Machine-learned estimates follow: all values approximate what the named method would give, and none is a calculation or measurement. Some random noise has been added.

The short answer is that the surrogate r2SCAN relaxed work of adhesion for the CuPd(110)/WO2(100) (tugarinovite structure) junction incorporating S at 13.5 atoms per nm² (remark: not checked against measurements) is 1.2 J/m².
The relaxed separation energy per unit area that surrogate r2SCAN+rVV10 assigns to the interface between CuZn(110) and molybdenum disilicide-type WSi2(001) containing 8.1 atoms of N per square nanometre (remark: this method has passed no lab check, and failed one on pairs that react) is 2.1 J/m2.
Note on an interface holding B at a dose of 1.9e14 cm^-2 between Rh(111) and Ta-ended tungsten carbide-type TaN(0001) (remark: this method has passed no lab check, and failed one on pairs that react): work of adhesion (energy per area to part the interface into relaxed surfaces, leaving the impurity where the energy is lower) with surrogate r2SCAN+rVV10 is about 6.30 J/m2.
Applied to Ni(111) in contact with rock salt-type VN(110) across an interface containing O at 0.58 monolayer coverage (remark: not checked against measurements), surrogate r2SCAN gives the work of separation (relaxed, with the impurity staying on whichever surface gives the lower energy) as 0.8 J/m2.
Note on the Nb(110)-on-HfSi(210) (FeB structure) interface carrying C at an areal density of 3.8 nm^-2 (remark: not checked against measurements): relaxed work of separation (impurity left on the energetically preferred surface) with surrogate r2SCAN is 3.4 J/m².
This section concerns Cu(111) bonded to Ta-ended TaN(0001) (tungsten carbide structure) with B at an areal density of 13.5 nm^-2 in between (remark: not checked against measurements), whose relaxed interfacial work of separation in surrogate r2SCAN is 3.0 J/m².
According to surrogate r2SCAN, the relaxed film-substrate work of separation for an interface holding 14.0 atoms of S per square nanometre between Ir(111) and In2O3(0001) (corundum structure) (remark: not checked against measurements) equals about 0.4 J/m2.
Turning to Cu(111) on TaSi2(0001) (C40 structure) with 2.5 O atoms per square nanometre between them (remark: not checked against measurements), the surrogate r2SCAN separation energy per unit area (after relaxation, impurity kept on the side that minimizes the energy) amounts to about 2.14 J/m2.
The surrogate r2SCAN+rVV10 prediction for the separation energy per unit area (after relaxation, impurity kept on the side that minimizes the energy) of Rh(111)/Ga2O3(010) (β-gallia structure) with a sheet density of 8.7e14 O atoms per cm² between film and substrate (remark: this method failed a lab check: a work of adhesion's change between two substrates) is 0.8 J/m².
We report the surrogate r2SCAN+rVV10 interfacial work of separation (both surfaces relaxed, impurity retained by the one that binds it more strongly) for the NiAl(110)/rhombohedral oxyfluoride-type YOF(0001) interface with 4.0 atoms/nm² of Mn (remark: this method failed a lab check: a work of adhesion's change between two substrates) as 1.1 J/m2.
As for the Ir(001)/antifluorite-type Na2O(111) boundary decorated with 11.5 H atoms per square nanometre (remark: not checked against measurements), the relaxed work of adhesion with surrogate r2SCAN comes out at 0.5 J/m².
Evaluating the relaxed separation energy per unit area for an interface holding Zr at an areal density of 5.6 nm^-2 between Sn(100) and 4H-type SiC(11-20) (remark: this method failed its lab check) with surrogate r2SCAN+rVV10 gives about 2.6 J/m².
